{"compound": "Li4WO5", "space_group": "P-1, No. 2", "system": "hydrogen in an interstitial position (H_i)", "method": "ML-r²SCAN with HSE06 band edges", "remark": "further charges may be stable", "transition level above valence band (+1/0) [eV]": 4.0}
{"compound": "BaSr2ScO4F", "space_group": "I4/mcm, No. 140", "system": "vacancy on the scandium sublattice (V_Sc)", "method": "ML-HSE06", "remark": "further charges may be stable", "transition level above valence band (+1/0) [eV]": 1.2}
{"compound": "BaSr4Au2O8", "space_group": "I4/mmm", "system": "Ho on Sr's site", "method": "ML-r²SCAN with HSE06 band edges", "remark": "further charges may be stable; 4f levels left out", "transition level above valence band (+1/0) [eV]": 2.3}
{"compound": "Fr3Ca2H7", "space_group": "I4/mmm, No. 139", "system": "francium self-interstitial (Fr_i)", "method": "ML-r²SCAN with HSE06 band edges", "remark": "further charges may be stable", "transition level above valence band (+1/0) [eV]": 3.6}
{"compound": "SrGa2As2", "space_group": "P2/m, No. 10", "system": "selenium incorporated on the arsenic sublattice (Se_As)", "method": "ML-DD-RSH-CAM", "remark": "further charges may be stable", "transition level above valence band (+1/0) [eV]": 0.8}
{"compound": "GaIn2As3", "space_group": "Cc", "system": "interstitial As", "method": "ML-HSE06", "remark": "further charges may be stable", "transition level above valence band (+1/0) [eV]": 0.6}
{"compound": "Rb2BO3", "space_group": "P63/mmc", "system": "Cl on O's site", "method": "ML-HSE06", "remark": "further charges may be stable", "transition level above valence band (+1/0) [eV]": 1.4}
{"compound": "PbSe", "space_group": "Fm-3m", "system": "interstitial Pb", "method": "ML-r²SCAN+rVV10 with HSE06 band edges", "remark": "further charges may be stable", "transition level above valence band (+1/0) [eV]": 0.7}
{"compound": "MgS (magnesium monosulfide)", "space_group": "Fm-3m, No. 225", "system": "chlorine incorporated on the sulfur sublattice (Cl_S)", "method": "ML-r²SCAN with HSE06 band edges", "remark": "further charges may be stable", "transition level above valence band (+1/0) [eV]": 3.8}
{"compound": "ZnSe2O5", "space_group": "Pbcn", "system": "F on O's site", "method": "ML-r²SCAN with HSE06 band edges", "remark": "further charges may be stable", "transition level above valence band (+1/0) [eV]": 2.4}
{"compound": "PbLaGaTeSe2", "space_group": "Cmcm, No. 63", "system": "neodymium incorporated on the lanthanum sublattice (Nd_La)", "method": "ML-r²SCAN+rVV10 with HSE06 band edges", "remark": "further charges may be stable; 4f levels left out", "transition level above valence band (+1/0) [eV]": 0.0}
{"compound": "In4As3P", "space_group": "P-43m", "system": "interstitial H", "method": "ML-DD-RSH-CAM", "remark": "further charges may be stable", "transition level above valence band (+1/0) [eV]": 0.7}
{"compound": "Ba3Ir2H12", "space_group": "P-3m1", "system": "Ba on Ir's site", "method": "ML-HSE06", "remark": "further charges may be stable", "transition level above valence band (+1/0) [eV]": 2.2}
{"compound": "Sr4CaO5", "space_group": "I4/m, No. 87", "system": "chlorine incorporated on the oxygen sublattice (Cl_O)", "method": "ML-HSE06", "remark": "further charges may be stable", "transition level above valence band (+1/0) [eV]": 4.9}
{"compound": "MgTi2O5 (magnesium dititanate)", "space_group": "Cmcm, No. 63", "system": "titanium self-interstitial (Ti_i)", "method": "ML-DD-RSH-CAM", "remark": "further charges may be stable", "transition level above valence band (+1/0) [eV]": 5.4}
{"compound": "Ge3Si13", "space_group": "P1", "system": "As on Ge's site", "method": "ML-r²SCAN with HSE06 band edges", "remark": "further charges may be stable", "transition level above valence band (+1/0) [eV]": 1.1}
{"compound": "kesterite Ag2ZnSnTe4", "system": "antimony incorporated on the tin sublattice (Sb_Sn)", "method": "ML-HSE06", "remark": "further charges may be stable", "transition level above valence band (+1/0) [eV]": 0.5}
{"compound": "BaB2Se4", "space_group": "Cc, No. 9", "system": "fluorine incorporated on the selenium sublattice (F_Se)", "method": "ML-HSE06", "remark": "further charges may be stable", "transition level above valence band (+1/0) [eV]": 2.2}
{"compound": "LiYGe2Se4", "space_group": "C2/m, No. 12", "system": "lithium-on-selenium antisite (Li_Se)", "method": "ML-r²SCAN with HSE06 band edges", "remark": "further charges may be stable", "transition level above valence band (+1/0) [eV]": 1.1}
{"compound": "BaZn(BO3)F", "space_group": "P-6, No. 174", "system": "iron incorporated on the zinc sublattice (Fe_Zn)", "method": "ML-r²SCAN with HSE06 band edges", "remark": "further charges may be stable", "transition level above valence band (+1/0) [eV]": 3.0}
{"compound": "Ca3GeO", "space_group": "Pm-3m, No. 221", "system": "oxygen-on-germanium antisite (O_Ge)", "method": "ML-DD-RSH-CAM", "remark": "further charges may be stable", "transition level above valence band (+1/0) [eV]": 0.2}
{"compound": "Cd2Br3F", "space_group": "C2, No. 5", "system": "vacancy on the fluorine sublattice (V_F)", "method": "ML-r²SCAN+rVV10 with HSE06 band edges", "remark": "further charges may be stable", "transition level above valence band (+1/0) [eV]": 3.0}
{"compound": "CaSiF6 (calcium silicofluoride)", "space_group": "R-3m, No. 166", "system": "vacancy on the fluorine sublattice (V_F)", "method": "ML-r²SCAN with HSE06 band edges", "remark": "further charges may be stable", "transition level above valence band (+1/0) [eV]": 6.8}
{"compound": "Ag2BeSnSe4", "space_group": "I-4, No. 82", "system": "aluminum incorporated on the beryllium sublattice (Al_Be)", "method": "ML-r²SCAN+rVV10 with HSE06 band edges", "remark": "further charges may be stable", "transition level above valence band (+1/0) [eV]": 1.5}